formula; space group; system; functional; remark; result
PdAsS homobilayer; -; -; ML-r2SCAN+rVV10; this method failed a lab check; work of separation 0.458 J/m²
RbNa2CdSiTe5; #5; temperature: 300; ML-r2SCAN; -; mean lattice thermal conductivity with one isotope of each element at 300 K by the Boltzmann equation in r2SCAN 0.273 W/(m K)